Estimates from a network trained on simulations for known or invented materials:

| Compound | Theory | Remark | Work of separation per unit area [J/m2] |
|---|---|---|---|
| Cu₂CdSiS₄ (110) on a Cu₂ZnGeSe₄ (001) substrate | ML-r2SCAN+rVV10 | this method failed a lab check | 0.50 |
| LaRh₂ (100) on a NbP (101) substrate | ML-r2SCAN+rVV10 | this method failed a lab check | 3.50 |